* largely disordered Al3Pt/a-ZrO2 gate stack: ML-r²SCAN (remark: a learned potential made the glass) unrelaxed work of adhesion 2.54 J m⁻²
* YZr/a-Al2O3 gate stack: ML-r²SCAN (remark: a learned potential made the glass) unrelaxed work of adhesion 3.61 J m⁻²
* crystalline Pt3Nb/a-Al2O3 gate stack, with 7 interfacial O atoms per nm²: ML-r²SCAN (remark: a learned potential made the glass) unrelaxed work of adhesion 2.67 J m⁻²
* IrPt on amorphous ZrO2 with 7 O/nm² between them: ML-r²SCAN (remark: a learned potential made the glass) unrelaxed work of adhesion 1.99 J m⁻²
* BeSc/a-ZrO2 gate stack: ML-r²SCAN (remark: a learned potential made the glass) unrelaxed work of adhesion 4.48 J m⁻²
* Zr3Ga/a-Al2O3 gate stack: ML-r²SCAN (remark: a learned potential made the glass) unrelaxed work of adhesion 2.70 J m⁻²
* crystalline MoTiC2/a-ZrO2 gate stack, with 7 interfacial O atoms per nm²: ML-r²SCAN (remark: a learned potential made the glass) unrelaxed work of adhesion 3.18 J m⁻²
* NiBe/a-Al2O3 gate stack, with 7 interfacial O atoms per nm²: ML-r²SCAN (remark: a learned potential made the glass) unrelaxed work of adhesion 3.15 J m⁻²
* Ta3Zr/a-HfSiO4 gate stack: ML-r²SCAN (remark: a learned potential made the glass) unrelaxed work of adhesion 2.42 J m⁻²
* largely disordered Cr3Ca/a-Al2O3 gate stack: ML-r²SCAN (remark: a learned potential made the glass) unrelaxed work of adhesion 3.71 J m⁻²
* Pb3Ca/a-ZrO2 gate stack, with 2 interfacial O atoms per nm²: ML-r²SCAN (remark: a learned potential made the glass) unrelaxed work of adhesion 2.43 J m⁻²
* Ir3La/a-Al2O3 gate stack, with 7 interfacial O atoms per nm²: ML-r²SCAN (remark: a learned potential made the glass) unrelaxed work of adhesion 2.48 J m⁻²
* Tc3Ni/a-ZrO2 gate stack, with 4.5 interfacial O atoms per nm²: ML-r²SCAN (remark: a learned potential made the glass) unrelaxed work of adhesion 2.76 J m⁻²
* Mn3Ba/a-HfO2 gate stack: ML-r²SCAN (remark: a learned potential made the glass) unrelaxed work of adhesion 2.08 J m⁻²
* largely disordered Ni3Hf/a-HfSiO4 gate stack: ML-r²SCAN (remark: a learned potential made the glass) unrelaxed work of adhesion 2.62 J m⁻²
* Ti3Fe on amorphous SiO2: ML-r²SCAN (remark: a learned potential made the glass) unrelaxed work of adhesion 3.04 J m⁻²